compound	space group	functional	remark	result
rhombohedral Sb<sub>2</sub>Te<sub>3</sub>(0001) on monoclinic Cu<sub>2</sub>GeSe<sub>3</sub>(010)	-	ML-r2SCAN+rVV10 with HSE06 band edges	-	valence band discontinuity ΔE<sub>v</sub> (positive if higher in Sb<sub>2</sub>Te<sub>3</sub>) 0.16 eV
MgS<sub>0.125</sub>Se<sub>0.625</sub>Te<sub>0.25</sub>/In<sub>0.5</sub>Ga<sub>0.5</sub>As<sub>0.8125</sub>P<sub>0.1875</sub> heterojunction, strained to InP (001)	-	ML-HSE06 + spin-orbit coupling	this method failed a lab check	valence band discontinuity ΔE<sub>v</sub> (positive if higher in MgS<sub>0.125</sub>Se<sub>0.625</sub>Te<sub>0.25</sub>) -1.08 eV
SiO<sub>2</sub>/HfO<sub>2</sub> (amorphous, oxide dipole layer with Li/Pa = 75/25)	-	ML-r2SCAN	a learned potential made the glass; this method failed a lab check; the HfO2 is largely crystalline	change in threshold voltage -0.787 V
monolayer SnS on Pb(111)	-	ML-r2SCAN+rVV10 with HSE06 band edges	this method failed a lab check	n-SBH 0.77 eV
amorphous Si73Ta22Y5 oxide	-	ML-r2SCAN	a learned potential made the glass	ΔE<sub>f</sub> -2.96 eV/atom
Cs<sub>3</sub>LiF<sub>4</sub>	Pm-3m, cubic	ML-r2SCAN	-	predicted VBM–CBM gap 6.31 eV
MgZr<sub>3</sub>Sc<sub>2</sub>In<sub>10</sub>Ru<sub>4</sub>	P1, triclinic	ML-r2SCAN	-	r2SCAN plasma frequency 2.30 eV
Sn(100) on YAlO3(100) (orthorhombic perovskite structure)	-	ML-r2SCAN+rVV10	this method failed a lab check	work of interfacial separation per unit area 0.74 J/m²
Pt<sub>2</sub>Sn<sub>3</sub>/SiGe(001) Schottky junction	-	ML-r2SCAN with HSE06 band edges	this method failed a lab check	n-SBH 0.84 eV
Y4SiAs2S	R-3m	ML-HSE06	-	predicted VBM–CBM gap 0.00 eV
Zn2InNbN4	Pmn21	ML-r2SCAN	-	predicted VBM–CBM gap 2.31 eV
P-62m Pd2Si(0001) on I4/mmm Bi2O2Se(112)	-	ML-r2SCAN+rVV10 with HSE06 band edges	this method failed a lab check	n-SBH -0.46 eV